Learned estimates of DFT results for known or invented materials (not calculations)

The (100) surface of LiCuGe2Te4 (space group I-4) was studied in an ML model of the study of adsorption in HSE06+D4 (starting from r²SCAN's structures), where its adsorption energy E_ads of CO calculated using HSE06 with the D4 dispersion correction equals -0.67 eV.
RaAg2SiS4(010) (space group No. 23) was studied in an ML model of the study of adsorption in HSE06 (starting from r²SCAN's structures), where its E_ads(H) from HSE06 equals 1.31 eV.
The (01-12) surface of Al4ZnCd3Sb3AsS4 (space group R3m) was studied in an ML model of the study of adsorption in HSE06 (starting from r²SCAN+rVV10's structures), where its E_ads(H) from HSE06 equals 0.25 eV.
Within ML-RPBE, NaTl6Mg(100) (space group No. 123) is found to have a RPBE-calculated nitrogen adsorption energy ΔE_N* of 1.36 eV.